Compound; Symmetry; Theory; Remark; Result
ZrRu2 in contact with c-BN(001); -; ML-DFT (r2SCAN); -; specific interfacial energy 3.18 J/m2
TcRu2(211); No. 140; ML-DFT (r2SCAN); -; vacuum work function 4.71 eV
amorphous SnO2–In2O3–SiO2–Al2O3 (66.3 mol% SnO2, 12 mol% In2O3, 19.4 mol% SiO2, 2.3 mol% Al2O3); -; ML-r2SCAN+rVV10; a learned potential made the glass; energy of formation ΔE_f -1.99 eV per atom
Sr12Ga14S33(102); No. 82; ML-r2SCAN+rVV10; -; surface energy σ 0.70 J/m2